Q: What does ML-r²SCAN+rVV10 give for the CuSe₂(010)/NaCl(100) interface (remark: this method failed a lab check)?
A: The work of interfacial separation is 0.24 J m-2.

Task: estimate the ML-r²SCAN with HSE06 band edges result for F on O's site in H2ScIO6 [R3] (remark: further charges may be stable).
Answer: (+1/0) defect level above the top of the valence band 2.84 eV

Task: estimate the ML-HSE06+D3 result for Y2Mg2O5 [P-3m1].
Answer: estimated band-gap energy 5.18 eV

Task: estimate the ML-r²SCAN+rVV10 result for amorphous 62.1SiO₂–23.4Al₂O₃–14.5Ta₂O₅ (mol%) (remark: a learned potential made the glass).
Answer: ρ 3.70 g/cc

Q: What does ML-r²SCAN+rVV10 give for monoclinic KRb₂Np₂US₉ [C2/m]?
A: The hole effective mass is 2.54 m0.

Task: estimate the ML-DFT-r2SCAN result for a (101̄0)-oriented surface of hexagonal Y₂HfFe₃₆B₁₈ [P6̄].
Answer: specific surface energy 2.52 J m-2

Task: estimate the ML-r²SCAN+rVV10 result for the MgPdF₆(0001)/ZnSiN₂(100) interface (remark: this method failed a lab check).
Answer: work of interfacial separation 2.06 J m-2

Q: What does ML-r²SCAN+rVV10 give for Sr(001) deposited on TaN-terminated ε-Fe2N-type Ta₂N(1̄21̄1) (remark: this method failed a lab check)?
A: The work of separation (WoS) is 1.61 J m-2.

Task: estimate the ML-DFT-HSE06 result for N on S's site in Sc2O2S [P63/mmc] (remark: further charges may be stable).
Answer: acceptor ionization energy (0/-1) 1.05 eV

Task: estimate the ML-r²SCAN+rVV10 result for Al11O15N [P1].
Answer: estimated band-gap energy 5.13 eV

Q: What does ML-DFT-r2SCAN give for triclinic CaScTiVN₄ [P1]?
A: The modulus of rigidity (G) is 142 GPa.

Q: What does ML-DFT-r2SCAN give for orthorhombic Hf₂Fe₂Si [Immm]?
A: The estimated band-gap energy is 0.00 eV.